Calculated results with some random noise added

monoclinic HfO2, Zr on Hf's site next to interstitial O
functional: approximate HSE06
location of ε(0/-2) above the valence band edge: 2.45 eV